These calculated values have been blurred a little, so none is exact

* HfO2 [No. 29], Mg(Hf)-Mg(Hf) associate: approximate HSE (remark: the host may rearrange around Mg_Hf–Mg_Hf(0); the host may rearrange around Mg_Hf(0)) pairing energy (> 0 is attractive) for (Mg(Hf)-Mg(Hf))^0 formed from Mg(Hf)^0 + Mg(Hf)^0 1.36 eV